Please note that all values here are machine-learned estimates of the indicated method's results, not actual calculations or measurements. Some random noise has been added.

Based on ML-predicted r2SCAN, the segregation energy per dopant atom for substitutional N in the interfacial region of CaGe2 (CaSi2 type)/Si(111) (remark: an idealized interface) is estimated at -0.6 eV.
Note that the ML-predicted r2SCAN bulk-to-interface transfer energy (dopant energy at the best interface site minus that in the semiconductor) for interstitial Mo sitting between the ErBi film and the Si(111) surface (remark: an idealized interface) is -1.2 eV.
Next is interstitial H at the Yb (fcc)/Si(001) interface (remark: an idealized interface), where ML-predicted r2SCAN puts the solute segregation energy (energy with the dopant at its preferred interface site less that with it in the semiconductor) at about -1.3 eV.
Property: interfacial segregation energy; system: N at a site normally held by Si where In meets Si(110) (remark: an idealized interface); ML-predicted r2SCAN value: about -1.8 eV.
Entry for Bi on a host lattice site where Pb meets Si(111) (remark: an idealized interface): ML-predicted r2SCAN segregation energy per dopant atom = -1.7 eV.
At the ML-predicted r2SCAN level, the bulk-to-interface transfer energy (dopant energy at the best interface site minus that in the semiconductor) for an interstitial Au atom at the junction of Tl (hcp) and Si(001) (remark: an idealized interface) is -2.7 eV.
The ML-predicted r2SCAN data give the interface segregation energy (lowest-energy interface site minus semiconductor bulk site) for an interstitial S atom at the interface between WB2 and Si(111) (remark: an idealized interface) as about -2.7 eV.
